Compound & Functional & Electron barrier [eV] \\
\hline
Os(0001)/LiF(001) interface & ML-r²SCAN+rVV10 with HSE06 band edges & 6.63 \\
Cr(110)/SnO2(100) interface & ML-r²SCAN+rVV10 with HSE06 band edges & -0.54 \\
Sb(0001) on Sc2O3(110) (bixbyite structure) & ML-r²SCAN+rVV10 with HSE06 band edges & 3.18 \\
Al(111)/LaScO3(100) interface & ML-r²SCAN+rVV10 with HSE06 band edges & 1.70 \\
Au(111)/Mg-terminated KMgF3(001) interface & ML-r²SCAN+rVV10 with HSE06 band edges & 5.48 \\
Zn(0001) on LiNbO3(11−20) (lithium niobate structure) & ML-r²SCAN+rVV10 with HSE06 band edges & 0.55 \\
Ag(111) on YTaO4(010) (M′-fergusonite structure) & ML-r²SCAN+rVV10 with HSE06 band edges & 1.19 \\
W(110)/LiGaO2(100) interface & ML-r²SCAN+rVV10 with HSE06 band edges & 1.17 \\
CoAl(110)/CaWO4(112) interface & ML-r²SCAN+rVV10 with HSE06 band edges & 1.25 \\
CuAu(101)/Li2SiO3(100) interface & ML-r²SCAN+rVV10 with HSE06 band edges & 3.85 \\
Fe(110) on ZnGa2O4(001) (spinel structure) & ML-r²SCAN+rVV10 with HSE06 band edges & 0.83 \\
Ir(001) on LaGaO3(120) (orthorhombic perovskite structure) & ML-r²SCAN+rVV10 with HSE06 band edges & 2.82 \\
Co(0001)/LaInO3(010) interface & ML-r²SCAN+rVV10 with HSE06 band edges & 1.77 \\
CuAu(101)/Sr-terminated SrSnO3(010) interface & ML-r²SCAN+rVV10 with HSE06 band edges & 0.96 \\
Sr(111)/ZrO2-terminated BaZrO3(001) interface & ML-r²SCAN+rVV10 with HSE06 band edges & 0.02 \\
Pt3Sn(111) on Al-ended LiAlO2(101) (γ-LiAlO2 structure) & ML-r²SCAN+rVV10 with HSE06 band edges & 3.66 \\
TiAl(101) on LiF(110) (rock salt structure) & ML-r²SCAN+rVV10 with HSE06 band edges & 4.95 \\
CuPd(110)/Si-terminated La2SiO5(010) interface & ML-r²SCAN+rVV10 with HSE06 band edges & 2.69 \\
Zr(0001)/SnO2(110) interface & ML-r²SCAN+rVV10 with HSE06 band edges & -0.45 \\
Ni(111)/CaTiO3(001) interface & ML-r²SCAN+rVV10 with HSE06 band edges & 0.29 \\
RuAl(110) on LaGaO3(100) (orthorhombic perovskite structure) & ML-r²SCAN+rVV10 with HSE06 band edges & 1.93 \\
CuAu(101) on HfGeO4(112) (scheelite structure) & ML-r²SCAN+rVV10 with HSE06 band edges & 3.16 \\
Au(111)/MgSiN2(010) interface & ML-r²SCAN+rVV10 with HSE06 band edges & 3.34 \\
Pb(001)/CaWO4(001) interface & ML-r²SCAN+rVV10 with HSE06 band edges & 1.00 \\